Compound, Space group, Theory, net spin moment [μB/atom]
tetragonal La₅Cu₄Zn, P4/mmm, ML-r²SCAN, 0.003